Surrogate-model predictions

| Formula | Functional | Remark | Work of separation [J/m²] |
|---|---|---|---|
| Ag2F(01-11)/ScB12(110) stack | ML-r2SCAN+rVV10 | - | 2.56 |
| Zr2Se(010)/CoSi2(111) stack | ML-r2SCAN+rVV10 | - | 3.36 |
| TiN(100)/VIr3(111) stack | ML-r2SCAN+rVV10 | - | 2.54 |
| MoB(001)/FePt(001) stack | ML-r2SCAN+rVV10 | - | 5.42 |
| YZn(110)/W2C(010) stack | ML-r2SCAN+rVV10 | - | 4.01 |
| Tc(0001)/BaNb7O9(001) stack | ML-r2SCAN+rVV10 | - | 1.85 |
| Ta5Ge3(110)/TiGe2(010) stack | ML-r2SCAN+rVV10 | - | 3.43 |
| Cu2ZnSnSe4(100)/BaWO4(001) stack | ML-r2SCAN+rVV10 | - | 0.33 |
| CuSe2(001)/AlB2(10-12) stack | ML-r2SCAN+rVV10 | - | 2.16 |
| P-3m1 Sc2C(0001) on P-62m TaN(10-10) | ML-r2SCAN+rVV10 | - | 3.76 |
| Rh2P(110)/SrTiO3(110) stack | ML-r2SCAN+rVV10 | this method failed a lab check: work of separation | 1.19 |
| Cu3Al(001)/ThIr5(10-10) stack | ML-r2SCAN+rVV10 | - | 4.32 |
| Ti(10-10)/ZnAs(001) stack | ML-r2SCAN+rVV10 | this method failed a lab check: work of separation | 3.06 |
| TiH2(101)/CoB(001) stack | ML-r2SCAN+rVV10 | - | 3.68 |
| MnPS3(001)/cubic ZnS(110) stack | ML-r2SCAN+rVV10 | - | 0.2 |
| I4/mmm MoSi2(110) on Fm-3m La(100) | ML-r2SCAN+rVV10 | - | 2.86 |